Estimates, from a fitted model

Columns: ML-estimated elastic constant C44 [GPa]; ML-estimated energy of formation [eV atom⁻¹]; ML-estimated room-temperature thermal conductivity [W/(m K)]; ML-estimated melting point [K]
MoFeMn, 100 -0.03 10.0 1682
LuSn3, 29 -0.46 27.7 1097
Ho6Nb23, 19 -0.02 16.1 1956
Cu1.93Ag0.03S, 32 -0.26 0.89 1278
Zn0.98P0.02, 41 -0.07 82 726
CuF, 16 -1.20 2.26 867
Mo3Sb4.48Se2.52 [Im-3m], 69 -0.31 3.21 1517
Ho2Sn2Se7, 21 -1.16 0.80 1284
YbHo3, 25 -0.03 3.42 1342
W3Sb5.48Te1.52, 66 -0.03 3.79 1555
NaGaS2, 21 -1.18 3.50 1167
KNd0.5Y0.5Te2, 20 -1.60 1.58 1546
MgB7C, 160 -0.23 26.7 2379
CsCl0.51Br0.49, 8 -2.21 0.75 863
Sr11C2N10, 17 -0.81 2.13 1353
Yb7Ge, 21 -0.27 1.11 1054